Predictions of a model fitted to DFT (not simulated directly).

Li2Ni3TiO8 (P212121) / ML-r²SCAN+U / enthalpy of formation: -1.75 eV atom⁻¹
(102) Bi5TiNbWO15 surface (Cc) / ML-r2SCAN meta-GGA / ionisation energy: 6.21 eV